Estimates, from a fitted model

Each compound, then its ML-estimated Debye temperature [K]
La₇Ga₃: 180
GaK₃Al: 170
Cs₂Pt₃Se₄: 110
Ba3Mo0.25W0.75NbO8.5: 330
N₀.₉₅P₀.₀₅: 150
Sr₃Ge₅: 270
MnSnY: 280
Mn(SiTe)₂: 220